Machine-learning estimates, not calculations

At the ML-r²SCAN+rVV10 level, CuAu(101) on Zr-ended SrZrO3(101) (orthorhombic perovskite structure) (remark: this method failed a lab check: a work of adhesion's change between two substrates) shows a W$_{sep}$ of 0.95 J/m2. According to ML-r²SCAN+rVV10, Pm-3m ScPd3(100) on R-3c Zr3O(0001) has a W$_{sep}$ of 4.52 J/m2. According to ML-r²SCAN+rVV10, BaF$_{2}$(111)/CaGa$_{4}$O$_{7}$(20-1) has a W$_{sep}$ of 0.93 J/m2. According to ML-r²SCAN+rVV10, Nb$_{3}$Te$_{4}$(10-10)/NiAs(10-10) has a W$_{sep}$ of 1.22 J/m2. According to ML-r²SCAN+rVV10, Mo(100)/NbAs$_{2}$(10-1) has a W$_{sep}$ of 3.43 J/m2. According to ML-r²SCAN+rVV10, Cmmm Ta5B6(010) on P63mc GaN(10-10) (remark: this method failed a lab check: work of separation) has a W$_{sep}$ of 2.53 J/m2. At the ML-r²SCAN+rVV10 level, Pm-3m LuMg(110) on Pna21 LiB3O5(100) (remark: this method failed a lab check: work of separation) shows a W$_{sep}$ of 1.39 J/m2. According to ML-r²SCAN+rVV10, CaUO$_{4}$(01-12)/SrP(10-10) has a W$_{sep}$ of 1.67 J/m2. According to ML-r²SCAN+rVV10, Co$_{2}$B(110)/MgCu$_{2}$(100) has a W$_{sep}$ of 3.52 J/m2. At the ML-r²SCAN+rVV10 level, RbGeI$_{3}$(100)/orthorhombic BaTiO$_{3}$(100) shows a W$_{sep}$ of 0.62 J/m2. According to ML-r²SCAN+rVV10, FePt(001)/MoN(10-10) has a W$_{sep}$ of 4.09 J/m2. At the ML-r²SCAN+rVV10 level, ZrGe(010)/Cs$_{2}$PtC$_{2}$(10-10) (remark: this method failed a lab check: work of separation) shows a W$_{sep}$ of 0.53 J/m2.